Estimated by a model fitted to DFT

| Formula | Method | Remark | Work of separation [J/m²] |
|---|---|---|---|
| Mo (110) coating on TiO$_{2}$ (001) (brookite structure) | estimated r²SCAN+rVV10 | this method failed a lab check: a work of adhesion's change between two substrates | 2.27 |
| Cmcm CaTi2O4(001) on Pm-3m Ni3Si(100) | estimated r²SCAN+rVV10 | - | 2.54 |
| tetragonal NbIr (110) on a cubic TaN (100) substrate | estimated r²SCAN+rVV10 | - | 3.67 |
| P63/mmc NbSe2(0001) on I4/mmm Bi2O2Se(101) | estimated r²SCAN+rVV10 | this method failed a lab check: work of separation | 0.46 |
| cubic LuMg (111) on a tetragonal FeNi (101) substrate | estimated r²SCAN+rVV10 | - | 3.04 |
| hexagonal Sc$_{5}$Si$_{3}$ (10$\bar{1}$0) on a cubic Co$_{2}$MnGa (100) substrate | estimated r²SCAN+rVV10 | - | 3.9 |
| orthorhombic SrSn (010) on an orthorhombic TiB (001) substrate | estimated r²SCAN+rVV10 | - | 1.68 |
| tetragonal CuAl$_{2}$ (101) on a hexagonal RhTe (10$\bar{1}$0) substrate | estimated r²SCAN+rVV10 | - | 1.85 |
| hexagonal Ti$_{2}$GaC (0001) on a cubic HoHg (111) substrate | estimated r²SCAN+rVV10 | - | 3.11 |
| Pm-3m MgAu(111) on Fd-3m YIr2(111) | estimated r²SCAN+rVV10 | - | 3 |
| orthorhombic Ba$_{2}$ZnAs$_{2}$ (010) on a tetragonal AgGaTe$_{2}$ (101) substrate | estimated r²SCAN+rVV10 | - | 0.74 |
| orthorhombic CuSe$_{2}$ (001) on a tetragonal Pt$_{2}$Si (101) substrate | estimated r²SCAN+rVV10 | - | 1.39 |
| tetragonal CsAuCl$_{3}$ (112) on a cubic Cs$_{2}$SnCl$_{6}$ (110) substrate | estimated r²SCAN+rVV10 | - | 0.19 |
| cubic Cr (110) on a cubic IrAs$_{3}$ (110) substrate | estimated r²SCAN+rVV10 | this method failed a lab check: work of separation | 3.03 |
| Cmcm NiB(111) on Pm-3m CoAl(111) | estimated r²SCAN+rVV10 | - | 4.23 |
| rhombohedral CuRhO$_{2}$ (01$\bar{1}$2) on a trigonal CaMg$_{2}$As$_{2}$ (0001) substrate | estimated r²SCAN+rVV10 | - | 1.46 |
| CuAu (101) coating on NaTaO$_{3}$ (001) (orthorhombic perovskite type) | estimated r²SCAN+rVV10 | this method failed a lab check: a work of adhesion's change between two substrates | 0.7 |
| I4/m Nb5Se4(100) on I4/mmm Y2BiO2(103) | estimated r²SCAN+rVV10 | - | 0.56 |
| cubic YPt$_{3}$ (100) on a cubic BaTe (100) substrate | estimated r²SCAN+rVV10 | this method failed a lab check: work of separation | 1.56 |
| cubic TiIr$_{3}$ (111) on a cubic MgAg (100) substrate | estimated r²SCAN+rVV10 | - | 3.13 |
| Cr (110) coating on YF$_{3}$ (010) (β-YF3 type) | estimated r²SCAN+rVV10 | this method failed a lab check: a work of adhesion's change between two substrates | 0.77 |
| P2/c ScTaO4(110) on P21/m HfSe3(10-1) | estimated r²SCAN+rVV10 | - | 0.66 |
| Pmmn CrSBr(001) on Pnma LaYO3(001) | estimated r²SCAN+rVV10 | - | 0.34 |
| tetragonal RbAlF$_{4}$ (100) on a hexagonal GaN (10$\bar{1}$0) substrate | estimated r²SCAN+rVV10 | - | 0.9 |
| cubic Ta (100) on an orthorhombic V$_{6}$Si$_{5}$ (110) substrate | estimated r²SCAN+rVV10 | - | 4.86 |
| hexagonal Ru$_{2}$B$_{3}$ (10$\bar{1}$0) on an orthorhombic BaAu$_{2}$P$_{4}$ (001) substrate | estimated r²SCAN+rVV10 | this method failed a lab check: work of separation | 2.47 |
| cubic ZrRu (100) on a cubic Li$_{2}$AgSb (100) substrate | estimated r²SCAN+rVV10 | this method failed a lab check: work of separation | 2.35 |
| cubic Mo$_{3}$Ge (110) on a tetragonal NbTe$_{4}$ (100) substrate | estimated r²SCAN+rVV10 | - | 2.7 |
| cubic Cu$_{3}$Au (111) on a trigonal NiTe$_{2}$ (0001) substrate | estimated r²SCAN+rVV10 | - | 1.25 |
| tetragonal Mo$_{3}$B$_{2}$ (100) on a cubic YSb (100) substrate | estimated r²SCAN+rVV10 | - | 2.76 |
| cubic Cu (111) on a monoclinic MgGeO$_{3}$ (110) substrate | estimated r²SCAN+rVV10 | this method failed a lab check: work of separation | 0.82 |
| P-31m Ta2N(0001) on P63/mmc Be(10-11) | estimated r²SCAN+rVV10 | - | 4.7 |